These calculated values have been blurred a little, so none is exact

| Compound | Symmetry | System | Functional | Remark | Binding energy with the Fermi level at the conduction band's bottom [eV] |
|---|---|---|---|---|---|
| diamond cubic Si | Fd-3m | O interstitial beside a Si vacancy | approximate HSE06 | the host may rearrange around v_Si(-2) | 1.64 |